{"formula": "trigonal YCr4Po2Te9", "sg": "P3m1", "xc": "ML-vdW-DF-cx", "ΔHf [eV per atom]": -0.2}
{"formula": "monoclinic Na(NH3)2Cl", "sg": "C2/c", "xc": "ML-r2SCAN+rVV10", "ΔHf [eV per atom]": -0.7}
{"formula": "TlAg3Sb3Ir3S11", "sg": "P1", "xc": "ML-r²SCAN", "ΔHf [eV per atom]": -0.4}
{"formula": "orthorhombic CaLa2N2", "sg": "Immm", "xc": "ML-r²SCAN", "ΔHf [eV per atom]": -1.2}